Rough figures, taken from calculations and perturbed at random.

Method: approximate hybrid DFT (HSE06); property: segregation energy (from the interior of GaAs); structure: P_As at the Al0.25Ga0.75As/GaAs(001) interface (1.56×10¹⁴ per cm²); value: 0.0 eV.
Based on approximate hybrid DFT (HSE06), the binding energy (positive if they attract) (Fermi level at the conduction band's bottom) for the Sb_Ge–Sb_Ge pair in rutile germania (No. 136) is estimated at about -0.67 eV.
Evaluating the lowest energy found relative to the nearest pair (charge +3, 3.55 Å apart) for the W_Hf–F_O pair in HZO (No. 7, an ordered alloy) with approximate DFT (r2SCAN) gives -0.40 eV.
Approximate DFT (r2SCAN) lowest energy found relative to the nearest pair (charge +1, 4.52 Å apart) for the Te_Si–In_Si pair in silicon: 0.81 eV.
In this work, the segregation energy (from the interior of In0.5Al0.5As) for Mg in place of Al or In at the interface of In0.5Al0.5As on InP(001) (1.43×10¹⁴ per cm²) at the approximate DFT (r2SCAN) level is about 0.0 eV.
Modelling Na on Ca's site next to Na on Ca's site in CaF2 (Fm-3m) with approximate hybrid DFT (HSE06), one finds that the binding energy (positive if they attract) (between neutral defects) is about 0.78 eV.
If you need the segregation energy (from the interior of In0.25Ga0.75N) for Bi_N at the In0.25Ga0.75N/GaN(0001) interface (2.85×10¹⁴ per cm²), approximate DFT (r2SCAN) gives -0.11 eV.
For diffusion of tantalum-site tin via tantalum vacancies in tantalum metal (No. 229, bcc), the activation energy of diffusion expected from approximate DFT (r2SCAN) is about 3.75 eV.
According to approximate r²SCAN+rVV10 with HSE06 band edges, the electron barrier from the lower sheet into the upper for Sb2Te3 on WSSe equals -1.21 eV.
In the approximate DFT (r2SCAN) description of a Σ13(510) grain boundary in Cu with S in hole 1 and its tight atom taken out, in a 2-fold cell, the segregation energy per defect is -0.91 eV.
The approximate PBE0 functional places the transition level above valence band (+3/0) for Al on Hf's site next to Sr on Hf's site in HfO2 (Pca21) (remark: the host may rearrange around Al_Hf–Sr_Hf(+3); the host may rearrange around Al_Hf–Sr_Hf(0)) at 0.66 eV.
The transition level above valence band (+2/+1) that approximate DFT (r2SCAN) assigns to Nb on Hf's site next to Si on Hf's site in monoclinic HfO2 (P21/c) is -0.4 eV.
For the segregation energy per defect of a Σ19(116) grain boundary in Mo with substitutional S at the loose site, approximate r²SCAN (VASP, on a learned potential's structure, cutoff ev: 450, mesh ang: 32, semicore: True) yields -2.35 eV.
Result for the V_Se–P_Se pair in 2H-tungsten diselenide, approximate DFT (r2SCAN) level, transition level above valence band (0/-1): -0.08 eV.
Method: approximate DFT (r2SCAN); property: segregation energy (from the interior of Si0.5Ge0.5); structure: Ga in place of Ge or Si at the interface of Si0.5Ge0.5 on Ge(001) (0.78×10¹⁴ per cm²) (remark: the alloy is an ordered stand-in); value: about -0.19 eV.
If approximate hybrid DFT (HSE06) is used for the Y_Al–Cl_O pair in α-aluminum oxide (remark: the host may rearrange around Cl_O–Y_Al(-1); the host may rearrange around Cl_O(-1)), the resulting binding energy (positive if they attract) (Fermi level at the conduction band's bottom) is 0.57 eV.
The transition level above valence band (-1/-2) for the Sc_Hf–F_O pair in monoclinic hafnia (remark: at or just beyond a band edge in HSE06), according to approximate PBE0, is about 6.42 eV.
